A fitted model's guesses for real and hypothetical materials (not simulated directly).

When single-layer phosphorene contacted by Bi(0001) is calculated with ML-r2SCAN+rVV10 with HSE06 band edges (remark: this method failed a lab check), the n-type barrier height is 0.5 eV.

When single-layer α-In2Se3 (tetrahedral In down) contacted by NiAl(110) is calculated with ML-r2SCAN+rVV10 with HSE06 band edges (remark: this method failed a lab check), the n-type barrier height is 0.6 eV.

We ran ML-r2SCAN+rVV10 with HSE06 band edges on monolayer PbI2 on PdTe2 (remark: this method failed a lab check) and found that its n-type barrier height is 0.5 eV.

We ran ML-r2SCAN+rVV10 with HSE06 band edges on single-layer BiOBr contacted by TiTe2 (remark: this method failed a lab check) and found that its n-type barrier height is 0.1 eV.

When monolayer arsenene on Mo(100) is calculated with ML-r2SCAN+rVV10 with HSE06 band edges (remark: this method failed a lab check), the n-type barrier height is 1.1 eV.

We ran ML-r2SCAN+rVV10 with HSE06 band edges on single-layer Bi2Te3 contacted by Zn(10-10) (remark: this method failed a lab check) and found that its n-type barrier height is -0.6 eV.

When monolayer HfSe2 on In(001) is calculated with ML-r2SCAN+rVV10 with HSE06 band edges (remark: this method failed a lab check), the n-type barrier height is 0.2 eV.

We ran ML-r2SCAN+rVV10 with HSE06 band edges on single-layer HfS2 contacted by RuAl(110) (remark: this method failed a lab check) and found that its n-type barrier height is 0.5 eV.

When single-layer SnO contacted by Au(110) is calculated with ML-r2SCAN+rVV10 with HSE06 band edges (remark: this method failed a lab check), the n-type barrier height is 1.6 eV.

We ran ML-r2SCAN+rVV10 with HSE06 band edges on single-layer MoSi2N4 contacted by Zn(10-10) (remark: this method failed a lab check) and found that its n-type barrier height is 0.6 eV.

When single-layer antimonene contacted by HfTe2 is calculated with ML-r2SCAN+rVV10 with HSE06 band edges (remark: this method failed a lab check), the n-type barrier height is 1.4 eV.

We ran ML-r2SCAN+rVV10 with HSE06 band edges on single-layer SnO contacted by Re(0001) (remark: this method failed a lab check) and found that its n-type barrier height is 1.6 eV.

We ran ML-r2SCAN+rVV10 with HSE06 band edges on monolayer GeSe on TiTe2 (remark: this method failed a lab check) and found that its n-type barrier height is 1.6 eV.

We ran ML-r2SCAN+rVV10 with HSE06 band edges on monolayer ZrSe2 on Ag(110) (remark: this method failed a lab check) and found that its n-type barrier height is 0.2 eV.

When single-layer GeS contacted by As(01-12) is calculated with ML-r2SCAN+rVV10 with HSE06 band edges (remark: this method failed a lab check), the n-type barrier height is 1.3 eV.

When single-layer GeS contacted by Pb(111) is calculated with ML-r2SCAN+rVV10 with HSE06 band edges (remark: this method failed a lab check), the n-type barrier height is 0.8 eV.